{"compound": "LiBTe₂", "space_group": "No. 122", "method": "ML-HSE06+D3", "static relative permittivity": 8.5}
{"compound": "La3AsO7", "space_group": "Cmcm", "method": "ML-r2SCAN meta-GGA", "static relative permittivity": 31.8}
{"compound": "HgAg₂PSe₃S", "space_group": "No. 8", "method": "ML-r2SCAN and r2SCAN+rVV10", "static relative permittivity": 14.5}
{"compound": "Na₅GeAs₃", "space_group": "No. 14", "method": "ML-r2SCAN meta-GGA", "static relative permittivity": 14.9}
{"compound": "Ag₃K₇O₈", "space_group": "No. 164", "method": "ML-r2SCAN and HSE06", "static relative permittivity": 7.0}
{"compound": "Cu₂Ba₇BSbO₁₃", "space_group": "No. 4", "method": "ML-r2SCAN meta-GGA", "static relative permittivity": 15.9}
{"compound": "CuRb₂F₅", "space_group": "No. 62", "method": "ML-r2SCAN and HSE06", "static relative permittivity": 6.08}
{"compound": "V₃BiSr₂O₁₁", "space_group": "No. 2", "method": "ML-r2SCAN+U and HSE06", "static relative permittivity": 16.2}
{"compound": "Mg6MnO7", "space_group": "R-3", "method": "ML-HSE06 hybrid DFT", "static relative permittivity": 11.3}
{"compound": "CdBeS2", "space_group": "I-42d", "method": "ML-r2SCAN and r2SCAN+rVV10", "static relative permittivity": 8.7}
{"compound": "CoS₃O₉", "space_group": "No. 9", "method": "ML-r2SCAN+U and HSE06", "static relative permittivity": 5.20}
{"compound": "Lu₄Mg₃O₉", "space_group": "No. 146", "method": "ML-r2SCAN meta-GGA", "static relative permittivity": 13.5}